Please note that all values here are machine-learned estimates of the indicated method's results, not actual calculations or measurements. Some random noise has been added.

[ML-estimated HSE06] The binding energy (separated minus paired, all defects neutral) for W at an interstitial site and Zn at a site normally held by Si on neighbouring sites in silicon is about 2.24 eV.
Note that the ML-estimated r2SCAN segregation energy for one In atom in place of a host Si atom at the CaAl2/Si(001) interface (remark: an idealized interface) is -1.74 eV.
The short answer is that the ML-estimated r2SCAN segregation energy per dopant atom for a substitutional Te atom at the interface that Ge(111) forms with Ti2Ga3 (remark: an idealized interface) is -1.9 eV.
With exchange and correlation described by ML-estimated r2SCAN, the work of separation for the Nb(110)/LiF(110) (rock salt structure) interface with H at a coverage of 0.44 ML (remark: not checked against measurements) is 0.5 J/m2.
The ML-estimated r2SCAN+rVV10 number for the work of separation (relaxed, with the impurity staying on whichever surface gives the lower energy) of Au(111) on MoN-ended MoN(11-20) (δ-MoN structure) with 6.3e14 atoms/cm² of Ti between them (remark: this method has passed no lab check, and failed one on pairs that react) is about 3.85 J/m2.
For reference, the ML-estimated r2SCAN+rVV10 work of separation (relaxed separated slabs minus the joined interface, per unit area, with the impurity on its preferred side) for Pd(001) deposited over C at a dose of 1.2e15 cm^-2 on rutile-type TiO2(110) (remark: this method failed a lab check: a work of adhesion's change between two substrates) is 1.47 J/m².
Density functional theory with ML-estimated HSE06 puts the cumulative binding energy for a vacancy whose nearest neighbours include one Si and one P in Ge (remark: all defects neutral) at 1.1 eV.
We consider Pd(001) deposited over 8.3 C atoms per square nanometre on NbN(001) (rock salt structure) (remark: this method has passed no lab check, and failed one on pairs that react), for which the ML-estimated r2SCAN+rVV10 relaxed separation work is 1.7 J/m2.
Using ML-estimated r2SCAN+rVV10, we find that the relaxed work of separation (impurity left on the energetically preferred surface) for the Cu(001)/anti-anatase-type Mo2N(001) interface with C at a coverage of 1/3 ML (remark: this method has passed no lab check, and failed one on pairs that react) is about 2.4 J/m2.
For substitutional Si on the N site immediately neighbouring Bi substituting for Al in AlN, the association energy (energy released on pairing, with all species neutral) at the ML-estimated HSE06 level of theory is 5.4 eV.
The entry for a single Sn atom replacing Si at the interface of amorphous TaYO4 on Si(001) (remark: an idealized interface; a learned potential made the glass) records the ML-estimated r2SCAN bulk-to-interface segregation energy as 0.1 eV.
The table lists the ML-estimated HSE06 binding energy of the added interstitial for one Fe atom in an interstitial position held at the dopant-decorated vacancy Si2V in Ge (remark: all defects neutral) as 4.50 eV.
Modelling SiGe, ordered as zinc blende (the real alloy is random) containing a single F interstitial and an extra W atom between lattice sites as nearest neighbours (remark: all defects neutral) with ML-estimated HSE06, one finds that the pair binding energy is 1.07 eV.
For a single Cd atom replacing Ga and Fe on the Ga sublattice in adjacent positions in the zinc-blende GaP lattice, the binding energy (energy released when two neutral defects form a neutral pair) at the ML-estimated HSE06 level of theory is about 0.82 eV.
Modelling an extra Ag atom between lattice sites and the Mo-on-Si substitution in adjacent positions in the zircon, ZrSiO4 lattice with ML-estimated HSE06, one finds that the neutral-pair binding energy is 3.8 eV.
If ML-estimated HSE06 is used for an interstitial Fe atom and Hf at an interstitial site in adjacent positions in the wurtzite BeO lattice, the resulting neutral complex binding energy is about 0.4 eV.
Density functional theory with ML-estimated HSE06 puts the stepwise interstitial binding energy for the Ru interstitial trapped by the Sn4V complex in germanium (remark: all defects neutral) at 2.0 eV.
When HfSiO4 with an interstitial Ru atom sitting right next to one H atom in place of a host O atom is treated with ML-estimated HSE06, the binding energy (cost of moving the two defects far apart, all species neutral) is about 3.9 eV.
